These calculated values have been blurred a little, so none is exact.

Going by approximate r²SCAN, the work of separation with slabs frozen at the interface geometry for crystalline W3HfN4 on amorphous hafnium oxide, with 7 O/nm² at the interface (remark: a learned potential made the glass) should be about 4.42 J/m^2.
Density functional theory with approximate r²SCAN puts the work of separation with slabs frozen at the interface geometry for NiPd on amorphous alumina (remark: a learned potential made the glass) at 0.76 J/m^2.
Q: What is the approximate r²SCAN work of separation with slabs frozen at the interface geometry for largely disordered PbRu on amorphous ZrO2 with 4.5 O/nm² between them (remark: a learned potential made the glass)? A: 1.0 J/m^2.
For AuSc on amorphous silica (remark: a learned potential made the glass), the approximate r²SCAN work of separation with slabs frozen at the interface geometry is about 2.5 J/m^2.
Applied to crystalline W on amorphous HfO2 with 4.5 O/nm² between them (remark: a learned potential made the glass), approximate r²SCAN gives the work of separation with slabs frozen at the interface geometry as about 3.0 J/m^2.
Applied to crystalline WAlC2 on amorphous hafnium oxide (remark: a learned potential made the glass), approximate r²SCAN gives the work of separation with slabs frozen at the interface geometry as about 1.73 J/m^2.
Turning to crystalline TaAlN2 on amorphous alumina, with 7 O/nm² at the interface (remark: a learned potential made the glass), the approximate r²SCAN work of separation with slabs frozen at the interface geometry amounts to about 4.2 J/m^2.
For crystalline Lu3Mg on amorphous hafnium silicate (remark: a learned potential made the glass), we find the approximate r²SCAN work of separation with slabs frozen at the interface geometry to be 3.38 J/m^2.
